crystal & space group & theory & electron effective mass m$_{e}$* along the c direction [m_e] \\
\hline
orthorhombic TiCsF$_{5}$ & Imm2 & ML-r2SCAN & 17.4 \\
GdAlAg$_2$Ge$_3$O$_8$ & No. 69 & ML-r2SCAN & 0.50 \\
orthorhombic NaYSe$_{2}$ & Pnma & ML-r2SCAN & 1.20 \\
monoclinic SmAsSe & P2$_{1}$ & ML-r2SCAN+rVV10 & 0.33 \\
K2UBr6 & P-31m & ML-r2SCAN+rVV10 & 24.7 \\
trigonal Cr$_{2}$NaK$_{3}$O$_{8}$ & P$\bar{3}$m1 & ML-r2SCAN & 10.1 \\
Na3Ca3ZrIn4F23 & P1 & ML-r2SCAN & 1.40 \\
MnSb2O4 & P42/mbc & ML-r2SCAN & 0.69 \\
KAgBi2S4 & Cmcm & ML-r2SCAN & 1.37 \\
monoclinic Ir$_{6}$CdBr$_{8}$ & P2$_{1}$/c & ML-r2SCAN+rVV10 & 1.54 \\
Cs2MnSnCl6 & R3 & ML-r2SCAN+U+rVV10 & 1.22 \\
K2MnSe2 & Ibam & ML-r2SCAN+rVV10 & 0.32 \\
HgIn2Te4 & I-42m & ML-r2SCAN+rVV10 & 0.122 \\
monoclinic C$_{2}$H$_{8}$AuBrN$_{4}$S$_{2}$ & C2/c & ML-r2SCAN+rVV10 & 1.29 \\
rhombohedral CrGa$_{3}$O$_{6}$ & R3 & ML-r2SCAN+U & 0.91 \\
Ba4RuO6 & R-3c & ML-r2SCAN & 5.8 \\
monoclinic C$_{4}$H$_{10}$Br$_{4}$O$_{2}$Nb & Cc & ML-r2SCAN+rVV10 & 9.4 \\
rhombohedral strontium hexafluoroplumbate (SrPbF$_{6}$) & R$\bar{3}$ & ML-r2SCAN & 0.99 \\
orthorhombic WTaNaN$_{4}$ & Pmna & ML-r2SCAN & 1.71 \\
C₂H₈AgBN₄S₂ & C2/c & ML-r2SCAN+rVV10 & 1.56 \\
orthorhombic Mo$_{3}$CrCsI$_{2}$O$_{12}$ & Fmm2 & ML-r2SCAN+U & 4.7 \\
orthorhombic Ca$_{4}$PNTe & Cmcm & ML-r2SCAN+rVV10 & 0.42 \\
ZnCuF5 & P21/c & ML-r2SCAN+U & 2.76 \\
monoclinic C$_{10}$H$_{18}$N$_{2}$O$_{7}$ & Pc & ML-r2SCAN+rVV10 & 6.8 \\